# Machine-learning estimates for known or invented materials (not calculations)

hexagonal CuYZn4 (space group P-6m2, no. 187), (11-20) face
functional: ML-PBEsol
surface energy: 1.5 J/m2

double-layer NiPS3
functional: ML-r²SCAN+rVV10
remark: this method failed a lab check
work of separation: 0.28 J/m²